# Neural-network predictions for real and hypothetical materials (not calculations)

Within ML-r²SCAN, O in Cu at 700 K is found to have a free energy change per solute atom on segregation from the bulk to grain boundaries of -0.82 eV.

Within ML-r2SCAN+rVV10 with HSE06 band edges, the Cu (110)/BaMgF4 (010) interface (remark: this method failed a lab check) is found to have a Schottky barrier Φ_n of 2.79 eV.

Within ML-r²SCAN, ordered Mg0.5Hg0.5Te in Pmc2_1, no. 26 is found to have a static dielectric constant ε_0 of 12.4.

Ca2 In4 S12 Sn1 Ti1 in R3, no. 146 was studied in ML-r²SCAN, where its predicted bandgap energy equals 1.36 eV.

Within ML-r2SCAN+rVV10, a Rh (111)/rock salt-structured TaN (001) stack (remark: this method failed a lab check) is found to have a work of separation of 4.30 J m-2.

Ag4 Cd3 Mg2 S12 Sr3 in P-1, no. 2 was studied in ML-r2SCANh, where its predicted bandgap energy equals 0.42 eV.

In2 O12 Sr3 Ti3 in Ia-3d, no. 230 was studied in ML-r²SCAN (remark: without LO-TO splitting), where its ω_max(Γ) equals 813 cm-1.

Within ML-HSE06, Al2 O7 Sr4 in Pmm2, no. 25 is found to have a static dielectric constant ε_0 of 14.8.

Within ML-r²SCAN, the (010) surface of Bi4 O11 Sb2 in P-1, no. 2 (from the bulk band edges) is found to have an ionization potential of 5.76 eV.

Within ML-r2SCAN with HSE06 band edges, an oxygen antisite on the fluorine site (O_{F}) in F1 Na5 O16 Pr4 Tc4 in I-4, no. 82 (in the growth environment that most promotes this defect) (remark: further charges may be stable) is found to have a defect formation energy E^f for a mid-gap Fermi level of -0.25 eV.

Within ML-r2SCAN+rVV10 with HSE06 band edges, Fe(110) on Al2SiO5(101) (andalusite structure) is found to have a Schottky barrier Φ_n of 2.75 eV.

Within ML-r²SCAN, the (30-31) surface of CrNd2 in P6/mmm is found to have a vacuum work function of 2.96 eV.